Neural-network predictions for materials that may not exist:

trigonal La$_{4}$PaB$_{4}$Mo$_{3}$ in P3m1, #156 by ML-PBEsol with spin–orbit coupling → resistivity ρ at 300 K 97 μΩ·cm
amorphous Ge$_{35}$S$_{25}$As$_{23}$Te$_{17}$ by ML-r2SCAN (remark: a learned potential made the glass) → static dielectric constant ε$_{0}$ 17
Nb5Pd4Au6 in P42/n, (100) surface by ML-r2SCAN → workfunction 4.7 eV
amorphous Sr$_{0.7}$La$_{0.3}$O$_{0.99}$N$_{0.11}$/Ge interface by ML-r2SCAN with hybrid band edges (remark: a learned potential made the glass; this method failed a lab check) → electron barrier height 1.4 eV
TaN(10$\bar{1}$0) (P$\bar{6}$2m)/B$_{6}$O(0001) stack by ML-r2SCAN+rVV10 with HSE06 band edges (remark: this method failed a lab check) → electron Schottky barrier 0.3 eV
orthorhombic ZnBi$_{2}$O$_{5}$ in Pbca, #61 by ML-r2SCAN, without spin-orbit coupling, over all directions → electron effective mass 0.4 m₀
Sr2GdWO6 in C2/m by ML-HSE06 → optical dielectric constant 4.3
orthorhombic Np$_{3}$Se$_{2}$S in Immm, #71, (011) surface by ML-r2SCAN → surface energy 0.9 J/m^2